Surrogate-model predictions

Task: estimate the ML-HSE06 result for the scandium–tin complex (Sc_In–Sn_In) in zinc-blende indium(III) phosphide.
Answer: E_bind for neutral defects (energy released on pairing) -0.01 eV

Task: estimate the surrogate HSE06 result for the silicon–vacancy complex (Si_Zn–v_Zn) in indium gallium zinc oxide [P2/m] (ordered alloy structure).
Answer: E_bind for Si_Zn^2+ + v_Zn^1- ⇌ (Si_Zn–v_Zn)^1+ (energy released on pairing) 1.29 eV

Task: estimate the ML-estimated HSE06 result for interstitial Be next to interstitial Li in C [Fd-3m].
Answer: E_bind for Be_i^1+ + Li_i^1+ ⇌ (Be_i–Li_i)^2+ (energy released on pairing) -0.52 eV

Task: estimate the ML-estimated HSE06 result for the copper–sodium complex (Cu_i–Na_i) in α-quartz silicon dioxide [P3_221].
Answer: E_bind for Cu_i^2+ + Na_i^1+ ⇌ (Cu_i–Na_i)^3+ (energy released on pairing) -1.44 eV